Output of a DFT surrogate for real and hypothetical materials.

[ML-r²SCAN] Y4RuIn3 in Im-3m: plasma frequency = 3.52 eV